Machine-learning estimates, not calculations

4H-silicon carbide, complex formed by a chromium atom occupying a silicon lattice site and a vanadium atom occupying a silicon lattice site by ML-DFT-HSE06 (remark: shallow levels aren't counted) => (+1/0) donor level above the valence band 1.04 eV